Surrogate-model predictions

estimated r2SCAN+rVV10 predicts that a V3Ge(110) [Pm-3n]/LaCuO3(10-14) [R-3c] junction has an ideal work of separation of 6.16 J m⁻².

estimated r2SCAN+rVV10 gives a LaZn5(11-21) [P6/mmm]/HoHg(111) [Pm-3m] junction an ideal work of separation of 2.35 J m⁻².

estimated r2SCAN+rVV10 gives a Ti3AlC2(0001) [P6_3/mmc]/SrGeTeO6(11-20) [P312] junction (remark: this method failed a lab check: work of separation) an ideal work of separation of 5.38 J m⁻².

estimated r2SCAN+rVV10 predicts that a NbO(100) [Pm-3m]/AgLaOS(001) [P4/nmm] junction (remark: this method failed a lab check: work of separation) has an ideal work of separation of 2.22 J m⁻².